Estimates, from a fitted model

ML-estimated fundamental band gap [eV]
Mg₀.₂₄Cd₀.₇₆Te = 1.91
Nd₀.₀₄La₀.₉₆RhO₃ = 1.30
Ba₂Sn₀.₉₉Ge₀.₀₁S₄ = 2.58
LiTiAg₃Se₄ = 1.71
NSb₄ClO₈ [Pna2₁] = 3.24
H₃S₀.₀₆N₀.₉₄ = 6.09
Al0.1Ga0.9S = 2.67
LaWBrO₄ = 3.71
BaNaLiGeO₄ = 5.19
CuI₂ [P-3m1] = 1.50
In0.46Ga0.54As [F-43m] = 0.77
Mg0.03Ga1.97O3 = 5.04
Li₄.₃Mn₀.₇WO₆ = 2.69
NiBi2(SeO)2 = 0.64
Sr₀.₈Ba₇.₂Sn₄S₁₅ = 2.55
Li2Ga2SnSe6 = 2.27
Tl₂S₃ = 1.67
Cu₂ZnSn₀.₁₇Si₀.₈₃S₄ = 2.57
Zr₀.₉₂Ti₀.₀₈S₃ = 1.85
Gd6Sc4TiSe4O13 = 1.72
Sr₃MgAs₂O₉ [P-3m1] = 5.15
LuGa₀.₉₅Fe₀.₀₅O₃ = 4.07
BaIn₄Se₁₀Yb₂ = 1.30
Tb3Lu6Mn3GaS18 = 1.89
GaP₀.₃₁Sb₀.₆₉ = 1.02
CsZr1.22W0.78O6 = 3.58
Al₂ZnSe₁.₈₃S₂.₁₇ = 3.67
Be₂ZnS₃ = 4.33
KScZrS₄ = 1.97
Zn₀.₂Mn₀.₈Ga₂Se₄ = 2.51
Mg₀.₀₃Mn₀.₉₇Se = 3.14
Mo₀.₉Sb₀.₁S₂ = 1.69